formula	space group	case	method	antisite pair formation energy (nearby sites) [eV]
KNd₂NbO₆	P2₁/c	Nb–Nd antisite pair, charge: 0	ML-r2SCAN	2.41
Pd₅Te₄	P3	Te–Pd antisite pair, charge: 0	ML-r2SCAN	2.15
PdTe₄	P-3m1	Pd–Te antisite pair, charge: 0	ML-r2SCAN	1.20
RhRu	Pm-3m	Ru–Rh antisite pair, charge: 0	ML-r2SCAN	0.17
BaSr₃Zn₄Ni₄Pt₈	I-4m2	Ni–Zn antisite pair, charge: 0	ML-r2SCAN	0.14
LiFeCoSi	F-43m	Fe–Si antisite pair, charge: 0	ML-r2SCAN	0.55
Mg₂RuO₄	Fd-3m	Mg–Ru antisite pair, charge: 0	ML-r2SCAN	1.51
HfNb₂	I4/mmm	Nb–Hf antisite pair, charge: 0	ML-r2SCAN	0.16
SrZnAl₂S₅	P2₁2₁2₁	Zn–S antisite pair, charge: 0	ML-r2SCAN	4.47
Fe₅Si₂Ba	I4/mcm	Ba–Si antisite pair, charge: 0	ML-r2SCAN	4.62
Zr₄O₂N	I4₁/amd	O–Zr antisite pair, charge: 0	ML-r2SCAN	5.55
FeRuS4	P21/c	Fe and Ru on each other's sites, charge: 0	ML-r2SCAN	0.33
NbCoAs	F-43m	Nb–As antisite pair, charge: 0	ML-r2SCAN	0.84
La₃Ir₅	Cmcm	Ir–La antisite pair, charge: 0	ML-r2SCAN	4.23
RbPb(TiO₃)(OH)	Pmn2₁	Rb–Pb antisite pair, charge: 0	ML-r2SCAN	0.49
AcAuIn	Pnma	Au–In antisite pair, charge: 0	ML-r2SCAN	0.45
Hf3CoRh2	P4/mmm	Hf and Rh on each other's sites, charge: 0	ML-r2SCAN	2.12
PtCr	Pm-3m	Pt–Cr antisite pair, charge: 0	ML-r2SCAN	1.24
CuP₃	Im-3	Cu–P antisite pair, charge: 0	ML-r2SCAN	2.28
CaGe₃Sb₄	Pnma	Sb–Ge antisite pair, charge: 0	ML-r2SCAN+rVV10	0.26
Zr₃C	P4₂/n	C–Zr antisite pair, charge: 0	ML-r2SCAN	8.02
Ti₂IrO₆	P4₂/mnm	Ti–Ir antisite pair, charge: 0	ML-r2SCAN	0.07
ThHf₂SnO₈	I-42m	Sn–Th antisite pair, charge: 0	ML-r2SCAN	1.23
Ga₂AsP	P-4m2	As–Ga antisite pair, charge: 0	ML-r2SCAN+rVV10	2.80